Learned estimates of DFT results (not first-principles results)

When glassy Si0.61Mg0.2La0.19O0.586N0.746 is calculated with ML-r²SCAN+rVV10 (remark: a learned potential made the glass), the formation energy is -2.1 eV/atom.
We ran ML-r²SCAN+rVV10 on amorphous Ge14Te48S38 (remark: a learned potential made the glass) and found that its formation energy is 0.0 eV/atom.
We ran ML-r²SCAN+rVV10 on glassy Ge26As17Te28Se29 (at.%) (remark: a learned potential made the glass) and found that its formation energy is 0.0 eV/atom.
We ran ML-r²SCAN+rVV10 on glassy (SnO2)0.536(Al2O3)0.117(ZnO)0.179(HfO2)0.168 (remark: a learned potential made the glass) and found that its formation energy is -2.3 eV/atom.
When amorphous Te62Ga15Bi15Zr8 oxide is calculated with ML-r²SCAN+rVV10 (remark: a learned potential made the glass), the formation energy is -1.5 eV/atom.
We ran ML-r²SCAN+rVV10 on glassy (La2O3)0.74(Nb2O5)0.15(Bi2O3)0.11 (remark: a learned potential made the glass) and found that its formation energy is -3.3 eV/atom.
We ran ML-r²SCAN+rVV10 on amorphous Si11S51Se38 (remark: a learned potential made the glass) and found that its formation energy is -0.1 eV/atom.
We ran ML-r²SCAN+rVV10 on amorphous N39Si34Ta27 at 2.109 g/cm³ (remark: a learned potential made the glass) and found that its formation energy is -0.7 eV/atom.